Estimated by a model fitted to DFT

We ran ML-DFT-HSE06 on the iron–selenium complex (Fe_i–Se_Si) in diamond cubic silicon [Fd-3m] and found that its binding energy (Se_Si[0] + Fe_i[0] ⇌ (Se_Si–Fe_i)[0], isolated defects minus complex) is 0.57 eV.

When the iron–beryllium complex (Fe_Al–Be_Al) in wurtzite aluminum nitride is calculated with surrogate DFT-HSE06, the binding energy (E_F = E_v + E_g/2, isolated defects minus complex) is 0.11 eV.

When the selenium–nitrogen complex (Se_C–N_C) in 4H-silicon carbide is calculated with surrogate DFT-HSE06, the binding energy (N_C[+] + Se_C[2+] ⇌ (N_C–Se_C)[3+], isolated defects minus complex) is -0.84 eV.

When the germanium–arsenic complex (Ge_Zn–As_Zn) in wurtzite zinc(II) oxide [P63mc] is calculated with estimated DFT-HSE06, the binding energy (As_Zn[+] + Ge_Zn[2+] ⇌ (As_Zn–Ge_Zn)[3+], isolated defects minus complex) is -0.71 eV.